Surrogate-model predictions

ML-predicted r2SCAN+rVV10 gives Fm-3m HgPo(110) on P21/c Ba2TiO4(10-1) (remark: this method failed a lab check: work of separation) a work of separation (WoS) of 0.81 J m⁻².

ML-predicted r2SCAN+rVV10 predicts that a monoclinic Ni₅Ge₃ (100)/L12 NbRh₃ (110) junction has a work of separation (WoS) of 4.15 J m⁻².

ML-predicted r2SCAN+rVV10 gives a hexagonal Be (0001)/Fe2P-type Pd₂Si (0001) junction a work of separation (WoS) of 3.08 J m⁻².

ML-predicted r2SCAN+rVV10 gives P63/mmc MnBi(10-10) on P63/mcm Ti5Si3(10-10) a work of separation (WoS) of 2.36 J m⁻².

ML-predicted r2SCAN+rVV10 gives an orthorhombic LaRh (010)/D88 Ti₅Si₃ (101̄0) junction a work of separation (WoS) of 2.64 J m⁻².

ML-predicted r2SCAN+rVV10 predicts that a cubic NbO (100)/cubic CsAu (100) junction (remark: this method failed a lab check: work of separation) has a work of separation (WoS) of 1.41 J m⁻².

ML-predicted r2SCAN+rVV10 gives Pm-3m TiIr3(111) on P-3m1 SnS2(0001) (remark: this method failed a lab check: work of separation) a work of separation (WoS) of 2.08 J m⁻².

ML-predicted r2SCAN+rVV10 gives an orthorhombic PtGe (001)/cubic MgSe (100) junction (remark: this method failed a lab check: work of separation) a work of separation (WoS) of 0.64 J m⁻².

ML-predicted r2SCAN+rVV10 predicts that a face-centered cubic Ag (110)/trigonal Te (101̄0) junction (remark: this method failed a lab check: work of separation) has a work of separation (WoS) of 1.11 J m⁻².

ML-predicted r2SCAN+rVV10 gives a CrSi2-type NbGe₂ (101̄1)/orthorhombic ScAlN₂ (010) [wurtzite (10-10)] junction (remark: this method failed a lab check: work of separation) a work of separation (WoS) of 1.86 J m⁻².

ML-predicted r2SCAN+rVV10 gives Pnma LaCrO3(100) on Pmc21 AlGaN2(100) [wurtzite (11-20)] a work of separation (WoS) of 2.79 J m⁻².

ML-predicted r2SCAN+rVV10 gives a fcc Cu (100)/cubic RuAl (110) junction a work of separation (WoS) of 3.99 J m⁻².

ML-predicted r2SCAN+rVV10 predicts that a tetragonal TiAlN₂ (001) [rock salt (100)]/cubic Cs₂TeBr₆ (100) junction (remark: this method failed a lab check: work of separation) has a work of separation (WoS) of 0.37 J m⁻².

ML-predicted r2SCAN+rVV10 predicts that Pbcn FeAl3Si2(100) on P6322 Ni3N(10-11) has a work of separation (WoS) of 4.45 J m⁻².

ML-predicted r2SCAN+rVV10 predicts that a tetragonal Sr₃Ti₂O₇ (001)/stannite-type Cu₂CdSnTe₄ (103) junction has a work of separation (WoS) of 0.36 J m⁻².

ML-predicted r2SCAN+rVV10 gives a tetragonal CrO₂ (101)/cubic NiAl (110) junction a work of separation (WoS) of 2.12 J m⁻².

ML-predicted r2SCAN+rVV10 predicts that an orthorhombic GdAlO₃ (100)/orthorhombic CaTiO₃ (001) junction has a work of separation (WoS) of 3 J m⁻².

ML-predicted r2SCAN+rVV10 predicts that La(001) on Ni2B(101) (CuAl2 structure) (remark: this method has passed no lab check, and failed one on pairs that react) has an interfacial cleavage energy of 3.46 J m⁻².

ML-predicted r2SCAN+rVV10 gives a tetragonal CuAl₂ (101)/anti-ThCr2Si2-type Gd₂BiO₂ (001) junction a work of separation (WoS) of 2.02 J m⁻².

ML-predicted r2SCAN+rVV10 gives a cubic VH₂ (111)/β-CdUO₄ (010) junction (remark: this method failed a lab check: work of separation) a work of separation (WoS) of 1.02 J m⁻².

ML-predicted r2SCAN+rVV10 gives an orthorhombic LaRh (111)/NaCl-type NaH (100) junction (remark: this method failed a lab check: work of separation) a work of separation (WoS) of 0.6 J m⁻².

ML-predicted r2SCAN+rVV10 predicts that a tetragonal CoPt (100)/tetragonal Pd₄Se (100) junction has a work of separation (WoS) of 3.61 J m⁻².

ML-predicted r2SCAN+rVV10 gives a tetragonal Ba₂OTe (001)/orthorhombic K₂S₃ (010) junction a work of separation (WoS) of 0.44 J m⁻².

ML-predicted r2SCAN+rVV10 gives F-43m CdS(111)A on P-3m1 MgI2(0001) a work of separation (WoS) of 0.27 J m⁻².